Estimated by a model fitted to DFT

estimated r2SCAN+rVV10 gives HoRh (100) deposited on YPtSb (100) (remark: this method failed a lab check: work of separation) an interfacial work of separation of 2.98 J m-2.